Estimates from a network trained on simulations for known or invented materials:

## triclinic Cs3F6RbTl2 in P-1
ML-r2SCAN results
hole effective mass mh*: 4.1 mₑ

## Li2MgH4 in P4122
ML-r2SCAN+rVV10 results
hole effective mass mh*: 1.46 mₑ

## trigonal Ag2Co2H13Na5 in P-3m1
ML-r2SCAN results
hole effective mass mh*: 16.2 mₑ

## CaIn2F8 in P21/c
ML-r2SCAN results
hole effective mass mh*: 12.8 mₑ

## cubic CrF6Rb2Tl in Fm-3m
ML-r2SCAN+U results
hole effective mass mh*: 10.1 mₑ

## monoclinic FO2Rh in C2/c
ML-r2SCAN+U results
hole effective mass mh*: 1.83 mₑ

## orthorhombic InLa3Te6 in P21212
ML-r2SCAN+rVV10, averaged at 300 K results
direction-averaged hole mass: 0.66 mₑ

## monoclinic As4Ca3In2 in C2/c
ML-r2SCAN+rVV10 results
hole effective mass mh*: 0.273 mₑ

## monoclinic C9F10O3 in P21
ML-r2SCAN+rVV10 results
hole effective mass mh*: 9.6 mₑ

## tetragonal Ag3Be5Li2O20V5 in I-4
ML-r2SCAN results
hole effective mass mh*: 14.3 mₑ

## MgAg2RuF8 in P2/m
ML-r2SCAN results
hole effective mass mh*: 8.1 mₑ

## rhombohedral Ba2Mn3O11Sc2 in R-3c
ML-r2SCAN+U results
hole effective mass mh*: 3.22 mₑ

## orthorhombic Ba7F24Fe4Sr in Cmce
ML-r2SCAN+U results
hole effective mass mh*: 48 mₑ

## AgSc2SbO6 in R3
ML-r2SCAN results
hole effective mass mh*: 5.7 mₑ

## orthorhombic La3O7Sb in Cmcm
ML-r2SCAN results
hole effective mass mh*: 2.01 mₑ

## rhombohedral BaLi6Na2S8Sr3 in R-3
ML-r2SCAN+rVV10 results
hole effective mass mh*: 1.36 mₑ